ML estimates for possibly hypothetical materials

I-doped Ag at 450 K by ML-r²SCAN => GB segregation free energy -0.67 eV